To the reader: each result here is what a machine-learned model estimates the named functional would give, not a calculation or measurement. Some random noise has been added.

If you need the interface segregation energy for Ge occupying one Si site at the Si(111) face beneath a layer of Mo (remark: an idealized interface), estimated r2SCAN gives about 0.06 eV.
The entry for P on Te's site next to interstitial H in ZnTe (F-43m) records the estimated HSE06 binding energy for neutral pair from neutral constituents (positive if bound) as 2.7 eV.
With estimated r2SCAN, the relaxed work of adhesion for Pd(001) in contact with Pd-terminated PdCoO2(0001) across an interface containing B at 8.5 atoms per nm² (remark: not checked against measurements) is 3.9 J/m2.
The estimated HSE06 value of the E_bind (energy cost of separating the pair) for neutral defects for a Se_O-Sb_O pair in cubic In2O3 is 0.6 eV.
